* ordered CuGaTe1.5Se0.5 in C2, No. 5, point defect V_{Se}: ML-r2SCAN+rVV10 with HSE06 band edges (remark: further charges may be stable) transition level above valence band (0/-1) 0.80 eV
* Ta in Im-3m, dilute Ti solute: ML-r2SCAN meta-GGA heat of solution from its element 0.30 eV
* Mg2Ga2Be5 in P4/mmm: ML-r2SCAN meta-GGA plasma frequency 6.97 eV
* Mg4MnTe4S in I-4: ML-r2SCAN+rVV10 electron effective mass 1.50 electron masses
* FrK4Ca3H11 in P212121, No. 19: ML-r2SCAN meta-GGA electronic permittivity 3.00
* CaWO4 (001) with a Ni (001) overlayer: ML-r2SCAN+rVV10 with HSE06 band edges electron barrier 1.37 eV
* KEuW2O8 in P-3m1, No. 164: ML-r2SCAN meta-GGA bulk modulus 39.3 GPa
* amorphous Na30Se57S13: ML-r2SCAN meta-GGA (remark: a learned potential made the glass) static dielectric constant 10.5
* CuMg31O32 in P1, No. 1, O–Cu antisite pair, charge: 0: ML-r2SCAN+U energy to exchange two nearby atoms 6.03 eV
* CuZn(110) on ZnAl2O4(001) (spinel structure): ML-r2SCAN+rVV10 with HSE06 band edges electron barrier 2.65 eV
* Mg2Cu2Au in C2/m, No. 12: ML-r2SCAN meta-GGA estimated band gap 0.00 eV
* hafnium in P63/mmc, No. 194, rhodium dissolved at low concentration: ML-r2SCAN meta-GGA heat of solution from its element -0.20 eV
* Sr2Mg2As2O in C2/m, No. 12: ML-r2SCAN meta-GGA shear modulus 37.2 GPa
* Sr2BiV3O11 in P-1, No. 2: ML-r2SCAN meta-GGA estimated band gap 3.09 eV
* junction between AlGaAs (Al content 18.75%) and AlGaAs (Al content 43.75%), coherently strained to (001)-oriented AlAs: ML-HSE06 + spin-orbit coupling (remark: this method failed a lab check) hole barrier from the first layer into the second 0.15 eV
* germanium(IV) sulfide in P42/nmc, No. 137, point defect Sb_{Ge}: ML-r2SCAN+rVV10 with HSE06 band edges (remark: further charges may be stable) transition level above valence band (0/-1) 1.35 eV
* P4/mmm TiAl(101) on Pmn21 Cu2CdGeS4(010): ML-r2SCAN+rVV10 with HSE06 band edges (remark: this method failed a lab check) electron barrier 0.72 eV
* MoS2 monolayer–a-AlPO4 interface: ML-r2SCAN with hybrid band edges (remark: a learned potential made the glass; this method failed a lab check) electron barrier 2.86 eV
* Ta3N5 (001) covered by Ru (0001): ML-r2SCAN+rVV10 (remark: this method failed a lab check) work of separation 2.58 J/m²
* Rb3Bi2O in Cmcm, No. 63: ML-r2SCAN+rVV10 plasma frequency 2.86 eV
* crystalline Ti3CaC4 gate electrode on a-HfO2, interfacial oxygen 4.5 nm⁻²: ML-r2SCAN meta-GGA (remark: a learned potential made the glass) unrelaxed work of separation 3.77 J/m²
* BaPdAgIn in R3m, No. 160, (01-18) face: ML-RPBE adsorption energy of O by RPBE -0.81 eV
* InGaSb2 (100) [zincblende (110)]/ScPtSb (110) heterojunction: ML-r2SCAN+rVV10 with HSE06 band edges valence offset (film less substrate) -0.62 eV
* non-crystalline Ge0.27Te0.34Se0.39: ML-HSE06 hybrid DFT (remark: a learned potential made the glass) estimated gap without tail states 1.70 eV
* TiSnAl6 in P4/mmm, (112) surface: ML-r2SCAN meta-GGA work function 4.16 eV
* In5Bi2Te in Cm, No. 8: ML-r2SCAN+rVV10 estimated band gap 0.00 eV
* amorphous Si23Te13S64: ML-r2SCAN+D3 (remark: a learned potential made the glass) estimated gap without tail states 2.03 eV
* K3Mg2O4 in Cmcm, No. 63: ML-r2SCAN+U formation energy -1.93 eV per atom
* Ag2HgSiS4 in I-42m, (101) surface: ML-r2SCAN meta-GGA ionization energy 5.70 eV
* Y5W4Mo2O26 in P-1, No. 2: ML-r2SCAN+U and HSE06 static dielectric constant 10.1
* Ge8Zn in I4/mmm, No. 139, (301) face: ML-r2SCAN meta-GGA adsorption energy of F by r2SCAN -0.98 eV
* NaAlHfO4 in Pmc21: ML-r2SCAN meta-GGA mean lattice thermal conductivity with one isotope of each element at 300 K by the Boltzmann equation in r2SCAN 6.1 W/(m K)